# Machine-learning estimates for possibly hypothetical materials

ML-r²SCAN+rVV10 with HSE06 band edges predicts that GaP(111)B deposited on CuInSe2(110) has a valence offset (film less substrate) of -0.07 eV. ML-r2SCAN predicts that the (110) surface of Ca6La4Mg3Ta9Rh6 (space group P4mm) has a work function of 3.27 eV. ML-r2SCAN gives calcium dissolved at low concentration in Ag a heat of solution from its element of -0.38 eV. ML-r2SCAN gives Tm7Sc6Mo3W21 (space group R-3m) (remark: 4f levels left out) a predicted band gap of 0.00 eV. ML-HSE06 with spin–orbit coupling predicts that InxAl1−xAs (x = 0.8125)/InxAl1−xAs (x = 0.4375) on a (001) GaSb substrate (remark: this method failed a lab check) has an electron barrier from the first layer into the second of 0.46 eV. ML-r²SCAN with HSE06 band edges predicts that Cl on O's site in CaZrV2O8 (space group I-4m2) (remark: further charges may be stable) has a transition level above valence band (+1/0) of 3.06 eV. ML-HSE06 with spin–orbit coupling predicts that In0.8125Ga0.1875As/Al0.375Ga0.625Sb on InP(001) (remark: this method failed a lab check) has a hole barrier from the first layer into the second of -0.62 eV. ML-HSE06+D3 predicts that LiW2AsSe6 (space group Pc) has a predicted band gap of 1.40 eV. ML-r²SCAN+rVV10 gives Ca3BiP (space group R-3c) an electron effective mass of 0.209 electron masses. ML-r²SCAN+U gives As and Co on each other's sites in RaCo2(AsO4)2 (space group R-3) (charge: 0) an energy to exchange two nearby atoms of 4.86 eV. ML-r2SCAN predicts that amorphous SiO2/HfO2 with an oxide layer of 75% Rb and 25% Ca (remark: a learned potential made the glass; this method failed a lab check; the HfO2 is largely crystalline) has a threshold shift of -1.921 V. ML-r2SCAN gives La2NiO5 (space group P21/m) a bulk modulus of 118 GPa. ML-HSE06 predicts that ScSO2 (100) (space group Imm2) (from the bulk band edges) has an ionization energy of 6.03 eV. ML-RPBE gives Ca3Mo4Pt2Au9 (112) (space group I4/mmm) an adsorption energy of N by RPBE of -0.26 eV. ML-r²SCAN+rVV10 predicts that amorphous Si51Y31Hf10Mg8 oxynitride with 18% N (remark: a learned potential made the glass) has a formation energy of -2.98 eV/atom. ML-r²SCAN with HSE06's shift gives Y-Zr-Na-B-O glass (cation ratio Y:Zr:Na:B = 33:25:22:20) (remark: a learned potential made the glass; this method failed a lab check) a predicted Tauc gap of 5.43 eV. ML-r2SCAN gives CaY3O2N2 (space group R-3m) a bulk modulus of 151 GPa. ML-r²SCAN with hybrid band edges predicts that amorphous Si0.7P0.3S2.15 on 4H-SiC (remark: a learned potential made the glass; this method failed a lab check) has an electron barrier of 1.95 eV. ML-r²SCAN and HSE06 predicts that CdZnAsBr (space group Pmma) has an electronic permittivity of 5.70. ML-r²SCAN+rVV10 predicts that arsenic-tellurium-sulfur glass (29 at.% As, 26 at.% Te and 45 at.% S) (remark: a learned potential made the glass) has a Young's modulus of 16.3 GPa. ML-r2SCAN predicts that Li2Ni5O9 (10-6) (space group P1) has a surface energy of 0.97 J/m². ML-HSE06 with spin–orbit coupling gives MgS/In0.25Al0.75As0.6875P0.3125 on a (110) Si0.125Ge0.875 substrate (remark: this method failed a lab check) a hole barrier from the first layer into the second of -2.31 eV. ML-r²SCAN and r²SCAN+rVV10 predicts that Cs6Te5 (space group C2/m) has an electronic permittivity of 4.30. ML-r²SCAN+U+rVV10 gives Rb2MoBr6 (space group I4/m) a hole mass of 2.43 m_e.